Estimates, from a fitted model

Slide 4: Ir0.91O0.06Se1.94 at a glance
ML-estimated highest Raman-active frequency: 308 cm^-1

Slide 4: FeCa2Cl2O2 at a glance
ML-estimated highest Raman-active frequency: 563 cm^-1